Rough figures, taken from calculations and perturbed at random

[approximate HSE06] monoclinic HfO2, nearest-neighbour pair of substitutional Nb on the Hf site and the V_Hf defect (remark: Nb_Hf–v_Hf(-4) may not be converged; Nb_Hf–v_Hf can rearrange into a lower defect): energy of the -3/-4 transition above the valence band top = 5.16 eV